Estimated by a model fitted to DFT

{"formula": "hafnium oxide (100) (Pca21) covered by cubic hafnium nitride (100)", "xc": "ML-r²SCAN+rVV10", "remark": "this method failed a lab check: work of separation", "work of separation [J/m²]": 2.2}
{"formula": "monoclinic neodymium metaborate (10-1) covered by cubic terbium nitride (100)", "xc": "ML-r²SCAN+rVV10", "work of separation [J/m²]": 1.29}
{"formula": "Fm-3m Cu(100) on I4/mcm Fe2B(101)", "xc": "ML-r²SCAN+rVV10", "work of separation [J/m²]": 3.37}
{"formula": "rhombohedral molybdenum diboride (10-14) covered by cubic praseodymium hexaboride (111)", "xc": "ML-r²SCAN+rVV10", "work of separation [J/m²]": 2.31}